Surrogate-model predictions

According to ML-predicted HSE06, the Pd$_{Si}$–Zn$_{Si}$ center in diamond cubic Si has a complex binding energy for (Pd$_{Si}$–Zn$_{Si}$)$^{0}$ formed from Pd$_{Si}^{+1}$ + Zn$_{Si}^{-1}$ (positive means attraction) of 1.93 eV. According to surrogate HSE06, the S$_{As}$–Fe$_{i}$ center in ZB GaAs has a complex binding energy for (S$_{As}$–Fe$_{i}$)$^{+1}$ formed from S$_{As}^{+1}$ + Fe$_{i}^{0}$ (positive means attraction) of 0.07 eV. At the ML-HSE06 level, the Fe$_{Ga}$–Si$_{Ga}$ center in monoclinic Ga$_2$O$_3$ shows a complex binding energy for (Fe$_{Ga}$–Si$_{Ga}$)$^{+1}$ formed from Fe$_{Ga}^{0}$ + Si$_{Ga}^{+1}$ (positive means attraction) of 0.02 eV. At the estimated HSE06 level, the F$_{O}$–Cu$_{i}$ center in monoclinic HfO$_2$ [P2$_1$/c, no. 14] shows a complex binding energy for (F$_{O}$–Cu$_{i}$)$^{0}$ formed from F$_{O}^{+1}$ + Cu$_{i}^{-1}$ (positive means attraction) of 0.63 eV.